# Properties predicted by machine learning for real and hypothetical materials (not first-principles results)

Calculations on Eu on Hg's site in AgCuHgSiS4 (I-4) with ML-DD-RSH-CAM (remark: further charges may be stable) yield a (0/+) level relative to the valence band maximum of 0.7 eV.
With ML-r2SCAN with HSE06 band edges, we obtain for the $\mathrm{Br_{S}}$ defect in sodium sulfide (Na$_2$S) (Fm$\bar{3}$m) (remark: further charges may be stable) a (0/+) level relative to the valence band maximum of 3.4 eV.
Calculations on the $\mathrm{N_{O}}$ defect in K$_6$Si$_2$O$_7$ (P2$_1$/c) with ML-r2SCAN with HSE06 band edges (remark: further charges may be stable) yield a (0/+) level relative to the valence band maximum of 0.7 eV.
With ML-DFT-HSE06, we obtain for the $\mathrm{S_{i}}$ defect in silver gallium sulfide (AgGaS$_2$) (I$\bar{4}$2d) (remark: further charges may be stable) a (0/+) level relative to the valence band maximum of 0.4 eV.